formula	method	remark	work per unit area to separate the interface into two free surfaces [J/m^2]
Cu3Ge(001) on top of BaAgP(10-10)	ML-r2SCAN+rVV10	this method failed a lab check	1.2